# Properties predicted by machine learning for materials that may not exist (not calculations)

We ran ML-r2SCAN with HSE06's shift on non-crystalline Al–B–Ti–O (29.8 at.% Al, 8.7 at.% B, 1.2 at.% Ti and 60.2 at.% O) (remark: a learned potential made the glass; this method failed a lab check) and found that its estimated Tauc gap is 4.40 eV.
When NaMg9Cd12InAu6 [P-6, #174] is calculated with ML-DFT (r2SCAN), the estimated band gap is 0.00 eV.
When a neutral S-site vacancy in Ca9Sb2S6 [Pnma, #62] (S-rich chemical potentials) is calculated with ML-DFT (r2SCAN), the defect formation energy is 5.19 eV.
When non-crystalline GeTeSe (atomic ratio Ge:Te:Se = 21:49:30) is calculated with ML-r2SCAN with HSE06's shift (remark: a learned potential made the glass; this method failed a lab check), the estimated Tauc gap is 0.90 eV.